{"compound": "Sc2Ga4As3Se2S", "space_group": "No. 24", "method": "ML-DFT-r2SCAN", "bulk resistivity at room temperature [μΩ·cm]": 63}